Values estimated by a neural network for known or invented materials (not calculations):

We ran ML-r2SCAN+U on the (001) Ti2SnO6 surface [C2/m] and found that its surface energy is 1.1 J/m2.
When interstitial H in GaAl7N8 [Cm] is calculated with an ML model of the study of a defect (r2SCAN, against HSE06's band edges) (remark: further charges may be stable), the defect's formation energy in mid-gap, under the growth that favours it is 2.3 eV.
When In0.1875Al0.3125Ga0.5Sb/Al0.3125Ga0.6875As0.6875P0.3125, strained to GaAs (110) is calculated with ML-HSE06 with spin–orbit coupling (remark: this method failed a lab check), the hole barrier from the first layer into the second is 1.4 eV.
When Zn3W/hafnium silicate is calculated with ML-r2SCAN meta-GGA (remark: a learned potential made the glass), the unrelaxed work of separation is 0.6 J/m².
When Ca5Si3 on GaN(000-1) is calculated with ML-r2SCAN with HSE06 band edges (remark: this method failed a lab check), the electron barrier is 1.3 eV.
We ran ML-r2SCAN meta-GGA on the (100) Pd2Ti2F surface [I4cm] and found that its surface energy is 1.4 J/m2.
We ran ML-r2SCAN with HSE06 band edges on strontium monosilicide on an aluminum nitride (000-1) substrate (remark: this method failed a lab check) and found that its electron barrier is 3.1 eV.
We ran ML-r2SCAN+rVV10 on the Pm-3m scandium fluoride (110)/P6/mmm LaGa2(10-12) interface (remark: this method failed a lab check) and found that its work of separation is 1.3 J/m².
When YxBi1−xScO3 (x = 0.5)/lead metastannate, strained to LaScO3 (001) is calculated with an ML model of a dielectric-dependent hybrid with spin–orbit coupling (remark: this method failed a lab check), the hole barrier from the first layer into the second is 0.2 eV.
When the H_{i} defect in Mo5Bi14O36 [C2] is calculated with ML-HSE06 hybrid DFT (remark: further charges may be stable), the transition level above valence band (0/-1) is 3.3 eV.
We ran ML-r2SCAN+rVV10 on monolayer SnS2 on Sb(0001) and found that its unrelaxed work of separation is 0.3 J/m².
We ran ML-r2SCAN meta-GGA on Cu5Cd5V4O20 [P2/c] (remark: without LO-TO splitting) and found that its highest zone-center phonon is 916 cm-1.
We ran ML-r2SCAN+rVV10 on U2Na2S7 [C2/m] and found that its shear modulus is 16 GPa.
When β-(AlxGa1−x)2O3 (x = 0.25)/β-Al0.25In0.25Ga1.5O3, strained to β-Ga2O3 (−201) is calculated with an ML model of a dielectric-dependent hybrid with spin–orbit coupling (remark: this method failed a lab check), the electron barrier from the first layer into the second is -0.2 eV.
We ran ML-r2SCAN with HSE06's shift on amorphous Nb80Si16Ti4 oxide (remark: a learned potential made the glass; this method failed a lab check) and found that its estimated Tauc gap is 4.2 eV.
We ran ML-r2SCAN+rVV10 on Li2InCuTe4Au2 [Pmma] and found that its formation energy is -0.4 eV/atom.